Surrogate-model predictions

When migration of the ruthenium interstitial in wurtzite BeO (neutral charge state) is calculated with ML-HSE06, the migration barrier is 1.37 eV.
When As on Zn's site next to Be on Zn's site in wurtzite ZnO [P63mc] is calculated with estimated HSE06, the binding energy of the complex for As_Zn (q = +1) + Be_Zn (q = 0) ⇌ (As_Zn-Be_Zn) (q = +1) (positive = bound) is 0.22 eV.
We ran ML-predicted HSE06 on an iron–nitrogen defect pair (Fe_Hf–N_O) in m-HfO2 (remark: shallow levels aren't counted) and found that its (3−/2−) charge transition level above the VBM is 3.87 eV.
We ran ML-estimated HSE06 on a beryllium–strontium defect pair (Be_Zr–Sr_Zr) in monoclinic ZrO2 [P21/c, No. 14] and found that its binding energy of the complex for neutral defects (positive = bound) is 1.87 eV.
We ran ML-predicted HSE06 on a tellurium–copper defect pair (Te_O–Cu_i) in quartz-type GeO2 and found that its binding energy of the complex for Te_O (q = +1) + Cu_i (q = +2) ⇌ (Te_O-Cu_i) (q = +3) (positive = bound) is -0.27 eV.
We ran estimated HSE06 on a hafnium–silicon defect pair (Hf_Si–Si_O) in quartz (SiO2) [P3221, No. 154] (remark: shallow levels aren't counted) and found that its (0/+) charge transition level above the VBM is 3.52 eV.
We ran surrogate HSE06 on a magnesium–sulfur defect pair (Mg_In–S_O) in InGaZnO4 [P2/m, No. 10] (ordered alloy) and found that its binding energy of the complex for p-type limit, EF = Ev (positive = bound) is 1.72 eV.
We ran surrogate HSE06 on migration of the Ba_Si–V_Si pair in 3C-SiC (2+ charge state) and found that its migration barrier is 5.53 eV.
When a carbon–germanium defect pair (C_O–Ge_Ga) in beta-Ga2O3 [C2/m, No. 12] is calculated with surrogate HSE06, the binding energy of the complex for neutral defects (positive = bound) is 1.39 eV.
We ran ML-estimated r2SCAN on Ta migration by the interstitial mechanism in CaF2 [Fm-3m] (fluorite-type, charge +5) and found that its migration barrier is 3.16 eV.
When an aluminum–fluorine defect pair (Al_B–F_i) in c-BAs is calculated with surrogate HSE06 (remark: shallow levels aren't counted), the (−/+) charge transition level above the VBM is 0.45 eV.
We ran ML-HSE06 on an yttrium–fluorine defect pair (Y_Ga–F_i) in wurtzite GaN and found that its binding energy of the complex for Y_Ga (q = 0) + F_i (q = 0) ⇌ (Y_Ga-F_i) (q = 0) (positive = bound) is 0.71 eV.
When a lithium–vacancy defect pair (Li_Zn–V_Te) in ZnTe [F-43m, No. 216] is calculated with ML-estimated HSE06, the binding energy of the complex for n-type limit, EF = Ec (positive = bound) is 0.4 eV.
When a strontium–vacancy defect pair (Sr_Sn–V_O) in rutile SnO2 is calculated with ML-estimated HSE06, the binding energy of the complex for neutral defects (positive = bound) is 5.29 eV.
When an aluminum–tin defect pair (Al_Si–Sn_Hf) in HfSiO4 [I41/amd, No. 141] is calculated with ML-predicted HSE06 (remark: shallow levels aren't counted), the (−/0) charge transition level above the VBM is 0.68 eV.
When an aluminum–gallium defect pair (Al_Ti–Ga_Sr) in tetragonal SrTiO3 [I4/mcm, No. 140] is calculated with ML-predicted HSE06 (remark: shallow levels aren't counted), the (0/2+) charge transition level above the VBM is 0.44 eV.
We ran ML-estimated HSE06 on S on C's site next to Ti on C's site in C [Fd-3m] (remark: shallow levels aren't counted) and found that its (0/+) charge transition level above the VBM is 3.47 eV.
We ran ML-predicted HSE06 on an iron–copper defect pair (Fe_In–Cu_i) in zinc-blende InP (remark: shallow levels aren't counted) and found that its (0/+) charge transition level above the VBM is 0.29 eV.
We ran estimated HSE06 on a carbon–lithium defect pair (C_Si–Li_i) in zinc-blende Si0.5Ge0.5 (ordered alloy) and found that its binding energy of the complex for neutral defects (positive = bound) is -0.06 eV.
When Ag on Al's site next to Ga on Al's site in α-Al2O3 [R-3c] is calculated with ML-estimated HSE06, the binding energy of the complex for Ag_Al (q = -1) + Ga_Al (q = 0) ⇌ (Ag_Al-Ga_Al) (q = -1) (positive = bound) is 0.09 eV.
When C on O's site next to interstitial H in cubic Y2O3 [Ia-3] is calculated with surrogate HSE06, the binding energy of the complex for C_O (q = +6) + H_i (q = +1) ⇌ (C_O-H_i) (q = +7) (positive = bound) is -1.73 eV.
When a fluorine–lanthanum defect pair (F_S–La_Mo) in 2H-MoS2 [P63/mmc, No. 194] is calculated with ML-predicted HSE06 (remark: shallow levels aren't counted), the (−/0) charge transition level above the VBM is 0.98 eV.
When a magnesium–magnesium defect pair (Mg_Ga–Mg_Ga) in CuAu-I ordered In0.5Ga0.5As [P-4m2, No. 115] (ordered alloy) is calculated with ML-HSE06 (remark: shallow levels aren't counted), the (−/0) charge transition level above the VBM is 0.01 eV.
We ran estimated HSE06 on a barium–oxygen defect pair (Ba_La–O_i) in A-type La2O3 and found that its binding energy of the complex for n-type limit, EF = Ec (positive = bound) is 0.23 eV.